ML-r²SCAN+rVV10 predicts that Ca2 Mg3 Ni3 Se8 (space group Pmma, #51) has a CBM effective mass of 0.9 m0. ML-r²SCAN predicts that Sr2RhH5 (space group I4mm) has a CBM effective mass of 0.8 m0.